Estimated by a model fitted to DFT

* NiGe(101) [Pnma] on top of ThTe(110) [Pm-3m]: ML-predicted r2SCAN+rVV10 work of separation 2.17 J/m²